ML-r2SCAN+rVV10 gives LaSF in #62 a single-crystal elastic constant C44 of 40.3 GPa.
ML-r2SCAN predicts that Rh2Ni2CuZnY5Ba5 in #140 has a single-crystal elastic constant C44 of 11.3 GPa.
ML-r2SCAN+U and HSE06 predicts that Fe5MnLa3O14 in #150 has a single-crystal elastic constant C44 of 58.1 GPa.
ML-r2SCAN+rVV10 predicts that CrMo2Te2S4 in Pc has a single-crystal elastic constant C44 of 34.6 GPa.